At the ML-r²SCAN level, Ni60Sr17B23 glass (at.%) (remark: a learned potential made the glass) shows a formation energy of -0.14 eV/atom.
At the ML-r²SCAN+rVV10 with HSE06 band edges level, HfSiO4(100)/Xe(111) shows a valence offset (film less substrate) of -1.06 eV.
According to ML-HSE, BaSr2O3 (space group P-3m1, #164) has an estimated band gap of 4.10 eV.
According to ML-r²SCAN+U, PbCoOsO6 (space group P312, #149) has a mean electron effective mass of 1.45 m_e.
According to ML-r²SCAN with HSE06 band edges, a Nb3Ir contact on diamond(111) (remark: this method failed a lab check) has an electron barrier of 4.03 eV.
According to ML-r²SCAN+rVV10 with HSE06 band edges, the Al(100)/InSb(110) interface (remark: this method failed a lab check) has an electron barrier of -0.25 eV.
At the ML-r²SCAN+U level, Er3Cr4CuO12 (space group P-3) (remark: without LO-TO splitting) shows a highest zone-center phonon frequency of 691 cm-1.
According to ML-r²SCAN, LaCoGa5 (space group P4/mmm) has a phonon-limited resistivity at 300 K of 18.7 μΩ cm.